formula & symmetry & functional & negative ratio of transverse to axial strain \\
\hline
LaAlSe3 & Cmc21 & ML-r2SCAN+rVV10 & 0.32 \\
monoclinic Ca2PtHfSe6 & P21/c, monoclinic & ML-r2SCAN & 0.29 \\
triclinic V3CrGa3Fe2Rh3 & P1, triclinic & ML-r2SCAN & 0.29 \\
orthorhombic LaNiSP2 & Cmcm, orthorhombic & ML-r2SCAN & 0.27 \\